Neither calculated nor measured, every value below is a machine-learned model's estimate of what the named method would find. Some random noise has been added.

In this work, the attachment energy (one extra neutral interstitial joining a neutral cluster, positive if bound) for a cluster of four Si substituted next to a vacancy in germanium with a single Co interstitial attached at the ML-estimated HSE06 level is about 4.4 eV.
For a defect pair in germanium with an interstitial Ru atom next to an interstitial Pd atom, ML-estimated HSE06 gives the binding energy (drop in energy from two distant neutral defects to one neutral pair) as 0.83 eV.
Result for the Mn interstitial and the Mo_Ge substitutional defect on neighbouring sites in germanium, ML-estimated HSE06 level, neutral-pair binding energy: 2.11 eV.
Turning to an interstitial Mn atom immediately neighbouring the Co-on-Ge substitution in SiGe (remark: all defects neutral), the ML-estimated HSE06 defect-pair binding energy amounts to 1.82 eV.
Applied to the Au-on-Ge substitution in the first coordination shell of Bi at a site normally held by Ge in Ge (Fd-3m) (remark: all defects neutral), ML-estimated HSE06 gives the pairwise binding energy as about 1.28 eV.
For the nearest-neighbour configuration of the C-on-Si substitution and the Sb_Si substitutional defect in Si, the ML-estimated HSE06 binding energy (separated minus paired, all defects neutral) is about 0.1 eV.
For S on the Ge sublattice and one Co atom in an interstitial position side by side in SiGe, ML-estimated HSE06 gives the binding energy (drop in energy from two distant neutral defects to one neutral pair) as 1.4 eV.
Within the ML-estimated HSE06 approximation, the pairing energy (isolated neutral defects minus neutral pair, positive if bound) for the V_Ge defect as a nearest neighbour of Nb at a site normally held by Ge in SiGe, ordered as zinc blende (the real alloy is random) takes the value 2.65 eV.
Evaluating the trapping energy (energy released when the neutral cluster binds one more neutral interstitial) for a single As3V defect in germanium after capturing C at an interstitial site with ML-estimated HSE06 gives 1.9 eV.
For the neutral-pair binding energy (positive when the pair is more stable than its separate neutral parts) of the first-neighbour pair formed by Li at a site normally held by Ge and interstitial Mo in Ge, ML-estimated HSE06 yields 2.2 eV.
Using ML-estimated HSE06, we find that the interstitial detachment energy (cost of moving the added interstitial far from the cluster, all species neutral) for the defect in germanium made by adding an extra C atom between lattice sites to a vacancy whose nearest neighbours include one S is about 3.75 eV.
The ML-estimated HSE06 result for the pairing energy (isolated neutral defects minus neutral pair, positive if bound) of a defect pair in Ge with P on the Ge sublattice next to Na at an interstitial site is 0.35 eV.
Our ML-estimated HSE06 estimate of the overall binding energy for a monovacancy with four As substituted in its first shell in Ge (Fd-3m) (remark: all defects neutral) is 6.3 eV.
Here the neutral binding energy (referenced to the two isolated neutral defects, positive if pairing is favoured) for Ta at a site normally held by Si with substitutional Sr on the Si site as its nearest neighbour in Si (Fd-3m) is given by ML-estimated HSE06 as 3.36 eV.
At the ML-estimated HSE06 level, the total complex binding energy (summed formation energies of the neutral constituents minus that of the neutral cluster) for the vacancy-dopant cluster Sb2SnV in Ge (Fd-3m) is about 3.7 eV.
